README: all listed values are machine-learned estimates of what the stated method would give and should not be cited as calculations or measurements. Some random noise has been added.

The surrogate HSE06 value of the defect-pair binding energy for an added Cr atom on top of the layer directly beside C substituting for W in monolayer WS2 (remark: all defects neutral) is 5.78 eV.
If surrogate HSE06 is used for crystalline InGaZnO4, with Ga and Zn ordered in rows containing the Fe_i defect and Bi substituting for O as nearest neighbours, the resulting pair binding energy (neutral charge states, negative if unbound) is 1.20 eV.
Density functional theory with surrogate HSE06 puts the pair binding energy for the first-neighbour pair formed by Ru at a site normally held by W and a single Cu adatom in monolayer WS2 (remark: all defects neutral) at 2.0 eV.
The surrogate HSE06 functional places the neutral-pair binding energy (positive when the pair is more stable than its separate neutral parts) for monoclinic ZrO2 with an extra Cr atom between lattice sites sitting right next to interstitial Fe at 0.8 eV.
Based on surrogate HSE06, the binding energy (neutral pair relative to its separate neutral parts, positive if bound) for Sr occupying one Zn site and Pd at an interstitial site in adjacent positions in the zinc-blende ZnTe lattice is estimated at 0.5 eV.
For a system consisting of the Cl_i defect as a nearest neighbour of one Hf atom in an interstitial position in AlAs (remark: all defects neutral), the surrogate HSE06 defect-defect binding energy is 2.01 eV.
